{"formula": "Ge21Sb14Te65 glass", "xc": "ML-r2SCAN+rVV10", "remark": "a learned potential made the glass", "formation energy [eV/atom]": 0.04}
{"formula": "CoSrO3", "sg": "Pna21", "xc": "ML-r2SCAN+U", "effective hole mass [m_e]": 7.0}
{"formula": "As10Ga30Se16Te44 glass", "xc": "ML-r2SCAN+D3", "remark": "a learned potential made the glass", "estimated E_gap (excl. tail states) [eV]": 1.29}
{"formula": "AgHg2GaS4", "sg": "I-42m", "case": "neutral Ag vacancy, Ag-rich", "xc": "ML-r2SCAN+rVV10", "formation energy [eV]": 1.04}
{"formula": "ZnMg8Se9", "sg": "P3m1", "case": "F substitutional on Se (FSe), in the growth that favours it most", "xc": "ML-r2SCAN+rVV10 with HSE06 band edges", "remark": "further charges may be stable", "midgap formation energy [eV]": 1.00}
{"formula": "GaTl2Te2S", "sg": "C2/m", "xc": "ML-r2SCAN+rVV10", "effective hole mass [m_e]": 0.46}
{"formula": "GaSn", "sg": "Pm-3m", "xc": "ML-r2SCAN+rVV10", "rigidity modulus [GPa]": 9.3}
{"formula": "R3c LiNbO3(11-20) on P42/mnm CdI2(100)", "xc": "ML-r2SCAN+rVV10 with HSE06 band edges", "valence-band edge of the film above that of the substrate [eV]": -2.43}
{"formula": "Hf5Ge3(10-11)/NaInS2(10-14) interface", "xc": "ML-r2SCAN+rVV10", "remark": "this method failed a lab check", "work of interfacial separation [J m⁻²]": 1.95}
{"formula": "LiWMoAl2B2", "sg": "Cmcm", "xc": "ML-r2SCAN meta-GGA", "K0 [GPa]": 166}
{"formula": "Cu2Co2Mg2CaP4", "sg": "P4/mmm", "xc": "ML-DFT (PBEsol)", "rigidity modulus [GPa]": 62}
{"formula": "AlHfNi2(111)", "sg": "Fm-3m", "xc": "ML-r2SCAN meta-GGA", "E_surf [J m⁻²]": 2.26}
{"formula": "LiGa4Ag2P7Rh2", "sg": "P21212", "case": "temperature: 300", "xc": "ML-r2SCAN+rVV10", "average lattice thermal conductivity κL at room temperature without isotope scattering (Boltzmann transport equation, r2SCAN) [W/mK]": 2.61}
{"formula": "Zn5AlSr2Ba3Ge7", "sg": "P-3m1", "xc": "ML-r2SCAN meta-GGA", "K0 [GPa]": 51.8}
{"formula": "P63/mmc CuScO2(11-22) on Fddd Ag2SO4(011)", "xc": "ML-r2SCAN+rVV10 with HSE06 band edges", "valence-band edge of the film above that of the substrate [eV]": 1.52}
{"formula": "C16H14Cl2N4OZn", "sg": "P-1", "case": "at 300 K", "xc": "ML-r2SCAN meta-GGA", "lattice thermal conductivity without isotope scattering [W/mK]": 1.29}
{"formula": "1L tungsten diselenide contacted by iridium ditelluride", "xc": "ML-r2SCAN+rVV10", "unrelaxed W_sep [J m⁻²]": 0.32}
{"formula": "La4Ag4Ge7HAu4", "sg": "Cmc21", "xc": "ML-r2SCAN meta-GGA", "K0 [GPa]": 90}
{"formula": "VAl3O6", "sg": "R3", "xc": "ML-r2SCAN+U, with HSE06's ε∞", "static dielectric constant": 11.9}
{"formula": "amorphous La39Si29Al21Nb11 oxide", "xc": "ML-r2SCAN meta-GGA", "remark": "a learned potential made the glass", "static dielectric constant": 14.4}
{"formula": "amorphous Ta56Co18Zr14Ti12 oxide", "xc": "ML-r2SCAN with HSE06's shift", "remark": "a learned potential made the glass; this method failed a lab check", "estimated optical band gap (Tauc) [eV]": 4.40}
{"formula": "Ir2AgIn4Mg2", "sg": "Imma", "xc": "ML-r2SCAN meta-GGA", "rigidity modulus [GPa]": 37.6}
{"formula": "cubic germanium telluride (110) covered by Lu2WO6(001)", "xc": "ML-r2SCAN+rVV10 with HSE06 band edges", "valence-band edge of the film above that of the substrate [eV]": -4.29}
{"formula": "FrOH·H2O", "sg": "Amm2", "case": "In substitutional on H (InH)", "xc": "ML-PBE0", "remark": "further charges may be stable", "(0/1−) defect level above the top of the valence band [eV]": 5.37}